Machine-learning estimates, not calculations

3C-SiC (F-43m), Li_Si-Sb_Si pair by estimated HSE06 → binding energy (positive if they attract) (Li_Si(-2) + Sb_Si(+1) → Li_Si–Sb_Si(-1)) 0.97 eV
monoclinic HfO2, single As atom replacing O directly beside one Li atom in an interstitial position by ML-estimated HSE06 → defect-pair binding energy for As_O(+5) + Li_i(+1) → As_O–Li_i(+6) -0.66 eV